Mn12BeNb3Co10Pd (I4/mmm) was studied in ML-r²SCAN, where its reflectance at a wavelength of 450 nm equals 54.4 %. Ir₃AuSn₈ intermetallic (R-3) was studied in ML-r2SCAN+rVV10, where its reflectance at a wavelength of 450 nm equals 53.8 %. NdCoRe₂ intermetallic (I-4m2) was studied in ML-r²SCAN, where its reflectance at a wavelength of 450 nm equals 56.7 %. HfTiPt6 (P63/mmc) was studied in ML-r²SCAN, where its reflectance at a wavelength of 450 nm equals 60.7 %. Y3Ni10Pd7W (P4/mmm) was studied in ML-r²SCAN, where its reflectance at a wavelength of 450 nm equals 56.9 %. Within ML-r²SCAN, Ti2MoMn3 (P4/mmm) is found to have a reflectance at a wavelength of 450 nm of 60.2 %. CaGe3Au (I4mm) was studied in ML-r²SCAN, where its reflectance at a wavelength of 450 nm equals 59.4 %. CaLa₃Ge₄P₄ (P2₁/m) was studied in ML-r2SCAN+rVV10, where its reflectance at a wavelength of 450 nm equals 39.0 %. TiPdIn intermetallic (P6₃/mmc) was studied in ML-r²SCAN, where its reflectance at a wavelength of 450 nm equals 46.2 %. Within ML-r²SCAN, Rh₆Al₅Sn intermetallic (Cmmm) is found to have a reflectance at a wavelength of 450 nm of 42.5 %. Within ML-r²SCAN, Co5Pt (P-62m) is found to have a reflectance at a wavelength of 450 nm of 67.9 %. NbMnNi₄ intermetallic (C2) was studied in ML-r²SCAN, where its reflectance at a wavelength of 450 nm equals 58.7 %. MoNb₄In intermetallic (C2/m) was studied in ML-r²SCAN, where its reflectance at a wavelength of 450 nm equals 55.9 %. Mn₉Bi₈ intermetallic (P-6m2) was studied in ML-r²SCAN, where its reflectance at a wavelength of 450 nm equals 51.6 %. Hf₂V₂Ga₂Mo intermetallic (P4/mbm) was studied in ML-r²SCAN, where its reflectance at a wavelength of 450 nm equals 53.5 %. TeCuAu (P-6m2) was studied in ML-r²SCAN, where its reflectance at a wavelength of 450 nm equals 45.6 %. LaAl₂In₄ intermetallic (R-3m) was studied in ML-r²SCAN, where its reflectance at a wavelength of 450 nm equals 71.4 %. Within ML-r²SCAN, Sr₂NiSn₆ intermetallic (Amm2) is found to have a reflectance at a wavelength of 450 nm of 50.7 %. Within ML-r²SCAN, Sr₂PdCu₄Ga₃ intermetallic (P-4m2) is found to have a reflectance at a wavelength of 450 nm of 57.0 %. Y₃TaAgIr₆ intermetallic (I4mm) was studied in ML-r²SCAN, where its reflectance at a wavelength of 450 nm equals 50.2 %. Rh₂LiPd₉ intermetallic (P4/mmm) was studied in ML-r²SCAN, where its reflectance at a wavelength of 450 nm equals 66.4 %. Within ML-r²SCAN, the molybdenum antimonide Mo₃Sb (C2/m) is found to have a reflectance at a wavelength of 450 nm of 58.4 %. the scandium indium selenide Sc₄InSe₃ (Cmmm) was studied in ML-r²SCAN, where its reflectance at a wavelength of 450 nm equals 36.2 %. Within ML-r²SCAN, Pt₄ZnHf intermetallic (P4/mmm) is found to have a reflectance at a wavelength of 450 nm of 51.5 %.